Machine-learning estimates, not calculations

According to surrogate r2SCAN+rVV10, BeTe(110) covered by La₂TiO₅(001) has a work of interfacial separation of 1.8 J/m².
At the surrogate r2SCAN+rVV10 level, R-3m Sb(0001) on I4/mcm Ta2Ni(101) shows a work of interfacial separation of 2.8 J/m².
At the surrogate r2SCAN+rVV10 level, Pt(111) covered by MgAu(110) shows a work of interfacial separation of 3.2 J/m².
According to surrogate r2SCAN+rVV10, Fm-3m Pd(111) on P63/mmc PtSb(10-10) has a work of interfacial separation of 2.6 J/m².
At the surrogate r2SCAN+rVV10 level, Pmmn Cu3Ge(001) on Fm-3m Ni(111) shows a work of interfacial separation of 3.3 J/m².
According to surrogate r2SCAN+rVV10, bcc W(110) covered by Nb₄O₅(201) has a work of interfacial separation of 3.2 J/m².
According to surrogate r2SCAN+rVV10, P63/mmc Ti3AlC2(0001) on P63mc GaN(10-10) (remark: this method failed a lab check: work of separation) has a work of interfacial separation of 4 J/m².
At the surrogate r2SCAN+rVV10 level, Sr₃BiN(110) covered by BaPd(010) (remark: this method failed a lab check: work of separation) shows a work of interfacial separation of 0.7 J/m².